Machine-learning estimates, not calculations

ML-predicted HSE06 predicts that an interstitial H atom in the first coordination shell of Cr at an interstitial site in monoclinic HfO2 [P21/c] has an energy lowering upon pairing, Cr_i(+4) + H_i(+1) → Cr_i–H_i(+5) of -0.68 eV. ML-HSE06 gives the Hf_Al-Sn_Al pair in α-Al2O3 a stabilization energy of the pair in Hf_Al(+1) + Sn_Al(+1) → Hf_Al–Sn_Al(+2) of -0.41 eV. surrogate HSE06 predicts that interstitial Cl next to interstitial Cr in diamond cubic Si [Fd-3m] has a pair binding energy (Cl_i(+1) + Cr_i(+1) → Cl_i–Cr_i(+2)) of 0.14 eV. estimated HSE06 gives the Cl_C-Fe_Si complex in 4H-SiC a binding energy (positive if they attract) (Fermi level at mid-gap) of 2.56 eV. ML-predicted HSE06 gives Sr in place of one Zr atom paired with an extra, interstitial O atom in monoclinic ZrO2 [P21/c] a binding energy of the complex formed via Sr_Zr(0) + O_i(0) → Sr_Zr–O_i(0) of 1.5 eV. surrogate HSE06 gives F on N's site next to Mo on Ga's site in wurtzite GaN [P63mc] a pair binding energy for a Fermi level at the conduction band's bottom of 0.95 eV. estimated HSE06 predicts that the Al_B-Zn_B pair in hexagonal BN has a binding energy evaluated at mid-gap of -0.05 eV. ML-estimated HSE06 gives the Al_Si-H_i complex in α-quartz SiO2 a binding energy (attraction positive) for Al_Si(0) + H_i(+1) → Al_Si–H_i(+1) of 0.51 eV. ML-HSE06 predicts that a complex of Mg occupying one In site and substitutional Sc on the In site at nearest-neighbour separation in bixbyite In2O3 has a complex binding energy for total charge +1 of 0.46 eV.